Task: estimate the ML model of a learned potential result for S-Te-Sb glass (22 at.% Te and 15 at.% Sb, balance S).
Answer: density 3.9 g/cm³

Task: estimate the ML model of a learned potential result for silicon aluminum tantalum oxide glass (Al/(Si+Al+Ta) = 0.28, Ta/(Si+Al+Ta) = 0.07).
Answer: density 2.7 g/cm³

Q: What does an ML model of a learned potential give for amorphous As88Ta7Y5 oxynitride with 25% N?
A: The density is 4.4 g/cm³.

Task: estimate the ML model of a learned potential result for Ge-Te-As-Se glass (31 at.% Te, 30 at.% As and 8 at.% Se, balance Ge).
Answer: density 5.0 g/cm³

Q: What does an ML model of a learned potential give for scandium strontium silicon oxide glass (Sr/(Sc+Sr+Si) = 0.38, Si/(Sc+Sr+Si) = 0.19)?
A: The density is 3.8 g/cm³.

Task: estimate the ML model of a learned potential result for amorphous S80Sc15Y5 oxide.
Answer: density 3.0 g/cm³

Task: estimate the ML model of a learned potential result for S-Sb glass (41 at.% Sb, balance S).
Answer: density 4.0 g/cm³

Task: estimate the ML model of a learned potential result for S-Ge-Te-As-Ga glass (33 at.% Ge, 14 at.% Te, 10 at.% As and 7 at.% Ga, balance S).
Answer: density 4.1 g/cm³